monoclinic K1 Pd1 Se1 (C2/m, no. 12), neutral Se vacancy (V_Se); ML-r2SCAN meta-GGA; change of the net moment by a vacancy: 0.004 μB
monoclinic Mn3 Ni2 O8 (C2/m, no. 12), neutral O vacancy (V_O); ML-r2SCAN+U; change of the net moment by a vacancy: 1.856 μB
Fe2SiO4 (Pnma), neutral O vacancy; ML-r2SCAN meta-GGA; change of the net moment by a vacancy: 0.002 μB
rhombohedral Al5 Mn1 Pd4 (R-3m, no. 166), neutral Mn vacancy (V_Mn); ML-r2SCAN meta-GGA; change of the net moment by a vacancy: 3.071 μB
orthorhombic As1 Ca2 Ir2 (Fdd2, no. 43), neutral Ca vacancy (V_Ca); ML-r2SCAN meta-GGA; change of the net moment by a vacancy: 0.000 μB
hexagonal Al1 C2 Er3 (P6_3/mmc, no. 194), neutral Al vacancy (V_Al); ML-r2SCAN meta-GGA (remark: 4f moments left out); change of the net moment by a vacancy: 0.001 μB
cubic Ir1 O3 Sr1 (Pm-3m, no. 221), neutral O vacancy (V_O); ML-r2SCAN meta-GGA; change of the net moment by a vacancy: 0.033 μB
orthorhombic K1 Li1 Te1 (Pnma, no. 62), neutral Li vacancy (V_Li); ML-r2SCAN+rVV10; change of the net moment by a vacancy: 0.632 μB
Ti4C5 (I4/m), neutral C vacancy; ML-r2SCAN meta-GGA; change of the net moment by a vacancy: 0.002 μB
tetragonal Au2 Bi1 Cu1 Se4 (I-42m, no. 121), neutral Au vacancy (V_Au); ML-r2SCAN+rVV10; change of the net moment by a vacancy: -0.001 μB
cubic Bi1 N1 S1 (P2_13, no. 198), neutral N vacancy (V_N); ML-r2SCAN meta-GGA; change of the net moment by a vacancy: 0.940 μB
tetragonal Ir2 Pr1 Zr2 (I4/mmm, no. 139), neutral Zr vacancy (V_Zr); ML-r2SCAN meta-GGA (remark: 4f moments left out); change of the net moment by a vacancy: 0.002 μB
SrNi2RuGa4 (R-3m), neutral Ru vacancy; ML-r2SCAN meta-GGA; change of the net moment by a vacancy: 0.004 μB
orthorhombic Ir3 O14 Pb4 Pt1 (Pmna, no. 53), neutral O vacancy (V_O); ML-r2SCAN meta-GGA; change of the net moment by a vacancy: 0.003 μB
AgNb3Se6 (Cmc21), neutral Se vacancy; ML-r2SCAN meta-GGA; change of the net moment by a vacancy: 0.004 μB
Hf3CuC3 (Cm), neutral C vacancy; ML-r2SCAN meta-GGA; change of the net moment by a vacancy: 0.002 μB